However they are worded, all statements below give machine-learned estimates of the named method's results, not calculations or measurements. Some random noise has been added.

This section concerns a single C atom replacing Ge at the junction of Fe and Ge(110) (remark: an idealized interface), whose segregation energy in estimated r2SCAN is -2.13 eV.
The value we adopt for the estimated r2SCAN relaxed interfacial work of separation of the Rh(001)/O-ended delafossite-type PdCoO2(0001) boundary decorated with 10.9 S atoms per square nanometre (remark: not checked against measurements) is 0.2 J/m2.
The neutral-pair binding energy obtained with estimated HSE06 for one C atom in place of a host Mo atom adjacent to the F-on-S substitution in bulk 2H-MoS2 is 2.0 eV.
Next is a pair of adjacent defects in bulk 2H-MoS2 comprising the Al_i defect and Ag occupying one Mo site, where estimated HSE06 puts the neutral-pair binding energy at 2.8 eV.
The estimated r2SCAN segregation energy per dopant atom for one Co atom in an interstitial position in the interfacial region of VGe2 (CrSi2 type)/SiGe(001) (remark: an idealized interface) is -1.9 eV.
Estimated r2SCAN work of separation (relaxed, with the impurity staying on whichever surface gives the lower energy) for Co(0001) bonded to WO3(001) (monoclinic tungsten trioxide structure) with 6.5e14 B atoms per square centimetre in between (remark: not checked against measurements): 1.0 J/m2.
We report the estimated HSE06 pair binding energy (energy of the isolated neutral defects minus that of the neutral pair) for the Pt_i defect immediately neighbouring Pd occupying one Si site in 4H-SiC as 4.26 eV.
Using estimated HSE06, we find that the binding energy (neutral pair relative to its separate neutral parts, positive if bound) for the Fe adatom paired with an added Au atom on top of the layer at nearest-neighbour distance in monolayer WS2 is 2.8 eV.
Applied to a single Fe interstitial at the interface between PtSn and Si(111) (remark: an idealized interface), estimated r2SCAN gives the segregation energy (dopant energy at the best interface site minus that inside the semiconductor) as -1.6 eV.
Q: What is the estimated HSE06 pair binding energy (neutral charge states, negative if unbound) for Si substituting for Ge directly beside an interstitial Cl atom in Ge? A: 0.44 eV.
Entry for an interface between MnSi and SiGe(001) containing a substitutional Sn atom (remark: an idealized interface): estimated r2SCAN segregation energy per dopant atom = 0.0 eV.
